Task: estimate the ML-r2SCAN result for Sc2HfZn (No. 123).
Answer: interband ε2 (1.25 eV) 26.6

Q: What does ML-r2SCAN give for Nb6Mo5Al (No. 139)?
A: The daylight through a 10 nm film is 15.1 %.

Q: What does ML-r2SCAN give for Ti3Mn3GaGe2 (No. 189)?
A: The unscreened plasma energy of free electrons is 2.38 eV.

Q: What does ML-r2SCAN give for CuSc2O4 (No. 74)?
A: The electron density of states mass is 8.5 m_e.

Q: What does ML-r²SCAN+rVV10 give for Hf (0001) on ZrS2 (0001)?
A: The interface dipole is -0.77 eV.

Q: What does ML-r²SCAN+rVV10 give for Pm-3m NdHg(100) on F-43m GaAs(110)?
A: The shortest distance across is 2.89 Å.

Task: estimate the ML-r2SCAN result for Ba2Y2O5 (No. 62) (at 300 K).
Answer: median free path (heat carriers) 27.6 nm

Q: What does ML-r²SCAN+rVV10 shifted to the HSE06 gap give for SnSe (tin(II) selenide) (No. 87)?
A: The refractive index at 589 nm (across c) is 3.95.